Estimates from a network trained on simulations for real and hypothetical materials:

crystal & theory & remark & effective work function [eV] \\
\hline
largely disordered Ta$_3$Be/a-HfO$_2$ & ML-r2SCAN meta-GGA & a learned potential made the glass; this method failed a lab check & 3.7 \\
crystalline Hf$_3$TaC$_4$/a-SiO$_2$ & ML-r2SCAN meta-GGA & a learned potential made the glass; this method failed a lab check & 4.0 \\